Estimated by a model fitted to DFT

C on O's site next to interstitial F in HfO2 (Pca21) was studied in ML-hybrid DFT (HSE06), where its association energy (isolated defects minus complex) for (C_O-Fᵢ)⁻ formed from C_O⁰ + Fᵢ⁻ equals 1.29 eV.
The (v_C + B_C) complex in cubic diamond (C) was studied in ML-hybrid DFT (HSE06), where its association energy (isolated defects minus complex) for (B_C-v_C)⁰ formed from B_C⁻ + v_C⁺ equals 3.13 eV.
The (Sc_Ga + Nb_Ga) complex in beta-Ga₂O₃ (C2/m, monoclinic) was studied in estimated hybrid DFT (HSE06), where its association energy (isolated defects minus complex) for (Nb_Ga-Sc_Ga)⁺ formed from Nb_Ga⁺ + Sc_Ga⁰ equals 0.1 eV.
The (P_Zn + Li_Zn) complex in zinc-blende ZnSe (F4̄3m, cubic) was studied in ML-estimated hybrid DFT (HSE06), where its association energy (isolated defects minus complex) for (Li_Zn-P_Zn)²⁻ formed from Li_Zn⁻ + P_Zn⁻ equals -0.19 eV.
Within ML-hybrid DFT (HSE06), Al on Sn's site next to Sr on Sn's site in rutile SnO2 (P42/mnm) is found to have an association energy (isolated defects minus complex) for (Al_Sn-Sr_Sn)⁺ formed from Al_Sn⁰ + Sr_Sn⁺ of 1.41 eV.
The (v_Al + As_Al) complex in θ-Al₂O₃ was studied in surrogate hybrid DFT (HSE06), where its association energy (isolated defects minus complex) for Fermi level at the valence band maximum equals -0.73 eV.
The (Beᵢ + Ag_Ga) complex in zinc-blende GaAs was studied in estimated hybrid DFT (HSE06), where its association energy (isolated defects minus complex) for neutral pair from neutral constituents equals 3.08 eV.
Within ML-estimated hybrid DFT (HSE06), the (S_O + F_O) complex in c-In₂O₃ is found to have an association energy (isolated defects minus complex) for Fermi level at the conduction band minimum of 0.17 eV.
Ca on La's site next to Y on Al's site in rhombohedral LaAlO3 (R-3c) was studied in ML-estimated hybrid DFT (HSE06), where its association energy (isolated defects minus complex) for (Ca_La-Y_Al)²⁺ formed from Ca_La⁺ + Y_Al⁺ equals 0.5 eV.
O on Zr's site next to a vacancy of Zr in HfZrO4 (Pc) (an ordered alloy) was studied in surrogate hybrid DFT (HSE06), where its association energy (isolated defects minus complex) for (O_Zr-v_Zr)⁰ formed from O_Zr⁰ + v_Zr⁰ equals 1.19 eV.
The (Siᵢ + Nᵢ) complex in diamond cubic Si (Fd3̄m, cubic) was studied in ML-hybrid DFT (HSE06), where its association energy (isolated defects minus complex) for neutral pair from neutral constituents equals 3.02 eV.
The (Mo_Be + C_O) complex in wurtzite BeO (P6₃mc, hexagonal) was studied in surrogate hybrid DFT (HSE06), where its association energy (isolated defects minus complex) for (C_O-Mo_Be)²⁺ formed from C_O⁰ + Mo_Be²⁺ equals 1.84 eV.
Within estimated hybrid DFT (HSE06), interstitial vanadium adjacent to a Hf-for-Cu substitution in Cu₂O (Pn3̄m, cubic) is found to have an association energy (isolated defects minus complex) for (Hf_Cu-vanadiumᵢ)⁺ formed from Hf_Cu⁺ + vanadiumᵢ⁰ of 0.9 eV.
The (Zr_Zn + In_Zn) complex in zincite (ZnO) was studied in surrogate hybrid DFT (HSE06), where its association energy (isolated defects minus complex) for neutral pair from neutral constituents equals -0.88 eV.
Within ML-estimated hybrid DFT (HSE06), Ti on Cd's site next to interstitial Fe in zinc-blende CdTe (F-43m) is found to have an association energy (isolated defects minus complex) for (Ti_Cd-Feᵢ)⁺ formed from Ti_Cd⁰ + Feᵢ⁺ of 0.34 eV.
Al on Si's site next to interstitial Ni in 4H-SiC (P63mc) was studied in surrogate hybrid DFT (HSE06), where its association energy (isolated defects minus complex) for Fermi level in the middle of the gap equals 0.4 eV.
The (Nb_Si + La_Si) complex in HfSiO₄ (I4₁/amd, tetragonal) was studied in ML-hybrid DFT (HSE06), where its association energy (isolated defects minus complex) for (La_Si-Nb_Si)⁰ formed from La_Si⁻ + Nb_Si⁺ equals 0.52 eV.
Within surrogate hybrid DFT (HSE06), the (Kᵢ + Clᵢ) complex in alpha-SnO (P4/nmm, tetragonal) is found to have an association energy (isolated defects minus complex) for (Clᵢ-Kᵢ)²⁺ formed from Clᵢ⁺ + Kᵢ⁺ of 0.08 eV.
Ta on Mo's site next to interstitial O in 2H-MoS2 (P63/mmc) was studied in estimated hybrid DFT (HSE06), where its association energy (isolated defects minus complex) for neutral pair from neutral constituents equals 0.11 eV.
The (Ge_Zr + Ba_Zr) complex in baddeleyite (ZrO₂) was studied in estimated hybrid DFT (HSE06), where its association energy (isolated defects minus complex) for (Ba_Zr-Ge_Zr)⁰ formed from Ba_Zr⁰ + Ge_Zr⁰ equals 1.46 eV.
Within ML-hybrid DFT (HSE06), the (Clᵢ + Ca_Ga) complex in wurtzite GaN (P6₃mc, hexagonal) is found to have an association energy (isolated defects minus complex) for (Ca_Ga-Clᵢ)²⁻ formed from Ca_Ga⁻ + Clᵢ⁻ of 0.24 eV.
The (Coᵢ + Sb_Ge) complex in zinc-blende SiGe (long-range-ordered alloy) was studied in ML-hybrid DFT (HSE06), where its association energy (isolated defects minus complex) for Fermi level in the middle of the gap equals -0.34 eV.
Within ML-hybrid DFT (HSE06), Al on Si's site next to Fe on Si's site in beta-Si3N4 (P63/m) is found to have an association energy (isolated defects minus complex) for neutral pair from neutral constituents of 0.53 eV.
Within ML-estimated hybrid DFT (HSE06), the (Y_B + As_B) complex in cubic BAs (F4̄3m, cubic) is found to have an association energy (isolated defects minus complex) for Fermi level in the middle of the gap of 0.03 eV.